RbHg2GaS4 [I-42m]
functional: ML-r2SCAN+rVV10
remark: without LO-TO splitting
highest zone-center phonon: 352 cm⁻¹

interface of In0.4375Al0.3125Ga0.25Sb with In0.1875Al0.8125As0.1875Sb0.8125 grown on InP(110)
functional: ML-HSE06 with spin–orbit coupling
remark: this method failed a lab check
hole barrier from the first layer into the second: 0.5 eV

Ag/c-BN(110) interface
functional: ML-r2SCAN with HSE06 band edges
remark: this method failed a lab check
electron barrier: 2.0 eV

Li9CeMg6U2Se18 [P-1]
functional: ML-HSE06
estimated band gap: 1.8 eV